Machine-learning estimates for real and hypothetical materials (not first-principles results)

Formula & Symmetry & System & Theory & Isochoric heat capacity [MJ/(m³ K)] \\
\hline
Al$_{4}$BaLi$_{2}$Si$_{4}$O$_{16}$ & Iba2 & T = 300 K & ML-DFT-r2SCAN & 2.11 \\
aluminum niobium oxide Al$_{2}$Nb$_{2}$O$_{7}$ & C2/c & T = 300 K & ML-r2SCAN+U & 2.38 \\
Be$_{12}$BaGeN$_{10}$ & I4$_{1}$/amd & T = 300 K & ML-DFT-r2SCAN & 2.78 \\
calcium indate & Pnma & T = 300 K & ML-DFT-r2SCAN & 2.71 \\